Estimated by a model fitted to DFT

surrogate HSE06 predicts that an extra Cu atom between lattice sites directly beside a vacancy on the Al sublattice in corundum (Al2O3) (remark: shallow levels aren't counted) has a transition level above valence band (+1/0) of 1.1 eV.
ML-predicted HSE06 predicts that the Lu-on-Hf substitution with one O atom in an interstitial position as its nearest neighbour in m-HfO2 (remark: shallow levels aren't counted) has a location of ε(0/-1) above the valence band edge of 1.22 eV.